Task: estimate the ML-DFT-r2SCAN result for Lu5Si3 on Si(110).
Answer: specific interfacial energy 0.83 J/m²

Task: estimate the ML-DFT-r2SCAN result for the YSn3/In2AsP(110) interface.
Answer: specific interfacial energy 0.05 J/m²

Task: estimate the ML-DFT-r2SCAN result for the lanthanum monosulfide/silicon(001) interface.
Answer: specific interfacial energy 0.95 J/m²

Q: What does ML-DFT-r2SCAN give for the Ni5Ga3/gallium phosphide (001) interface?
A: The specific interfacial energy is 0.95 J/m².

Task: estimate the ML-DFT-r2SCAN result for the calcium monosilicide/CdZnTe2(001) interface.
Answer: specific interfacial energy -0.94 J/m²

Task: estimate the ML-DFT-r2SCAN result for the Au2Pb/6H-SiC(000-1) interface.
Answer: specific interfacial energy 1.32 J/m²

Q: What does ML-DFT-r2SCAN give for the titanium monosulfide/H-terminated diamond(110) interface?
A: The specific interfacial energy is 0.23 J/m².

Q: What does ML-DFT-r2SCAN give for Bi on BAs(110)?
A: The specific interfacial energy is 1.11 J/m².

Task: estimate the ML-DFT-r2SCAN result for the TaIr/germanium(001) interface.
Answer: specific interfacial energy 1.12 J/m²

Q: What does ML-DFT-r2SCAN give for the TaRu/silicon(001) interface?
A: The specific interfacial energy is 0.04 J/m².

Task: estimate the ML-DFT-r2SCAN result for the TaRu/gallium arsenide (001) interface.
Answer: specific interfacial energy 0.74 J/m²

Q: What does ML-DFT-r2SCAN give for the AuZn/silicon(001) interface?
A: The specific interfacial energy is 0.78 J/m².

Q: What does ML-DFT-r2SCAN give for the La3Sn7/aluminum nitride (0001) interface?
A: The specific interfacial energy is 1.39 J/m².

Q: What does ML-DFT-r2SCAN give for the Ti2AlN/AlGaAs2(001) interface?
A: The specific interfacial energy is -0.11 J/m².

Q: What does ML-DFT-r2SCAN give for the ZrNi3/InAlAs2(001) interface?
A: The specific interfacial energy is 0.77 J/m².

Q: What does ML-DFT-r2SCAN give for the V3Ir/indium phosphide (110) interface?
A: The specific interfacial energy is 1.02 J/m².